- ZrGe2 (010) deposited on OsAl2 (001): ML-r2SCAN+rVV10 minimum distance across the interface d_min 2.5 angstrom
- C2 BaTi2O5(10-1) on Fm-3m K2SiF6(110): ML-r2SCAN+rVV10 minimum distance across the interface d_min 2.2 angstrom
- AlTi4N3 (0001) deposited on Ta5N6 (0001): ML-r2SCAN+rVV10 minimum distance across the interface d_min 2.3 angstrom
- WC (10-10) deposited on LiZnP (110): ML-r2SCAN+rVV10 minimum distance across the interface d_min 1.9 angstrom
- AlGaAs2 (112) [zincblende (110)] deposited on TiH2 (112): ML-r2SCAN+rVV10 minimum distance across the interface d_min 2.1 angstrom
- Pnma ZrPtGe(001) on Fm-3m Cu(100), fit 3: ML-r2SCAN+rVV10 minimum distance across the interface d_min 2.4 angstrom
- Bi2Te3 (0001) deposited on LiF (100): ML-r2SCAN+rVV10 minimum distance across the interface d_min 3.3 angstrom
- CuAlTe2 (110) deposited on monoclinic BiVO4 (11-1): ML-r2SCAN+rVV10 minimum distance across the interface d_min 1.8 angstrom